crystal	space group	system	functional	remark	result
Sr3AlP3	Cmce	Ge-on-P substitution	ML-HSE06 hybrid DFT	further charges may be stable	(0/+) level relative to the valence band maximum 0.32 eV
ScAu2Cd	Fm-3m	-	ML-r2SCAN meta-GGA	-	G-modulus 28.4 GPa
Al2SiO5	Pnnm	Ti-on-Al substitution	ML-DD-RSH-CAM	further charges may be stable	(-/0) level relative to the valence band maximum 7.61 eV
Na2GaAlO4	P-1	-	ML-HSE06 hybrid DFT	-	high-frequency dielectric constant 2.58
S76Ge16Ga8 glass	-	-	ML-r2SCAN+D3	a learned potential made the glass	estimated energy gap excluding band tails 2.08 eV
Imm2 Cu2SnTe3(010) on P4/nmm LaOF(101)	-	-	ML-r2SCAN+rVV10 with HSE06 band edges	this method failed a lab check	φBn 3.46 eV
(101) Cr2CoIr surface	I4/mmm	-	ML-r2SCAN meta-GGA	-	E_surf 2.43 J m⁻²
AlZrSbO6	P42nm	-	ML-r2SCAN meta-GGA	-	ε(0) 16.2
TiO2-SiO2-Ta2O5 glass (molar ratio 73.5:18.4:8.1)	-	-	ML-r2SCAN meta-GGA	a learned potential made the glass	formation energy -2.84 eV atom⁻¹
Cd3CO4F2	Cmc21	-	ML-HSE06 hybrid DFT	-	estimated Eg 3.35 eV
CaTiTa(PO4)3	R3c	-	ML-r2SCAN+U+rVV10	-	estimated Eg 0.92 eV
Pd (111) deposited on C54-structured TiSi2 (111)	-	-	ML-r2SCAN+rVV10	this method failed a lab check	ideal work of separation 4.12 J m⁻²